According to ML-r2SCAN+rVV10, Os(0001) on Al-ended LiAlO2(101) (γ-LiAlO2 structure) (remark: this method failed a lab check) has a work of adhesion (capped at twice the metal surface energy) of 1.68 J/m².
According to ML-r2SCAN with HSE06 band edges, Li on the Zn site (Li_Zn) in tetragonal Zn2SnSiAs4 (space group I-4, No. 82) (at the chemical potential limit most favorable to the defect) (remark: further charges may be stable) has a defect formation energy ΔH_D,q (q = -1, E_F = E_V) of 0.80 eV.
According to ML-DFT (r2SCAN), hexagonal strontium copper germanide SrCuGe (space group P-6m2, No. 187) has a max. plasma freq. of 5.64 eV.
According to ML-DFT (r2SCAN), hexagonal BaPtZn intermetallic (space group P-62m, No. 189) has a max. plasma freq. of 3.82 eV.